| compound | space group | system | theory | remark | result |
|---|---|---|---|---|---|
| monoclinic ordered Hf0.75Ti0.25SnO3 | Pm | (20-1) surface plane | ML-r²SCAN | - | surface energy γ 0.9 J/m² |
| orthorhombic ErMg3IrRh3 | Pnma | - | ML-r²SCAN | - | Drude plasma frequency 4.3 eV |
| rhombohedral Fe2Ni5Ir3W | R-3m | (0001) surface plane | ML-r²SCAN | - | work function 5.1 eV |
| tetragonal Cu2InBSe4 | I-4 | - | ML-r²SCAN | - | CBM effective mass 0.13 m0 |
| tetragonal MgTiNi2Bi2 | I-42d | - | ML-r²SCAN | - | CBM effective mass 1.1 m0 |
| rhombohedral ErCo3Ge3 | R-3 | (11-23) surface plane | ML-RPBE | - | RPBE-calculated chlorine adsorption energy ΔE_Cl* -1.5 eV |
| ScRu–4H-SiC (000-1) interface | - | - | ML-r²SCAN | - | areal energy density of the interface 1.1 J/m² |
| Hf3Te2 (001) (I4/mmm) on K2Te (111) (Fm-3m) | - | - | ML-r²SCAN+rVV10 with HSE06 band edges | this method failed a lab check | Schottky barrier to the conduction band 2.2 eV |
| PrMnGe | Pnma | - | ML-r²SCAN | - | bulk resistivity at room temperature 161 μΩ-cm |
| monoclinic Al4CuAu3O8 | P2/m | - | ML-r²SCAN, quasi-harmonic to first order | - | r2SCAN-calculated average linear thermal expansivity at T = 300 K 7 ×10⁻⁶ K⁻¹ |
| rhombohedral TiBr3 | R-3m | 300 K | ML-r²SCAN+rVV10 | - | lattice thermal conductivity without isotope scattering 2.3 W/mK |
| Pm-3n Nb3Sn(110) on Cmcm La3TaO7(001) | - | - | ML-r²SCAN+rVV10 with HSE06 band edges | this method failed a lab check | Schottky barrier to the conduction band 1.0 eV |
| orthorhombic Cd2ZnI6 | Ccce | - | ML-r²SCAN | - | bulk modulus K 10 GPa |
| orthorhombic Cs5La2Np3AuS11 | Cmcm | - | ML-HSE | - | estimated bandgap 0.3 eV |
| P63/mmc Tm(0001) on F-43m ErAuSn(100) | - | - | ML-r²SCAN+rVV10 with HSE06 band edges | this method failed a lab check; 4f levels left out | Schottky barrier to the conduction band 0.2 eV |
| tetragonal Y2CN | P4/mmm | (110) surface plane | ML-r²SCAN | - | H adsorption energy (r2SCAN) -1.3 eV |